{"formula": "K2CaMgSb2", "sg": "Pnma", "xc": "ML-DFT (r2SCAN)", "bulk elastic modulus [GPa]": 23.1}
{"formula": "tetragonal RuO(NO3)2", "sg": "P4bm", "xc": "ML-hybrid DFT (HSE06)", "predicted E_gap [eV]": 2.18}